Surrogate-model predictions for possibly hypothetical materials (not first-principles results):

Formula, Functional, Remark, CBO (AlAs₀.₁₈₇₅Sb₀.₈₁₂₅ relative to AlAs₀.₆₂₅Sb₀.₃₇₅) [eV]
AlAs0.625Sb0.375/AlAs0.1875Sb0.8125 on InP(110), ML-HSE06 + SOC, this method failed a lab check, -0.11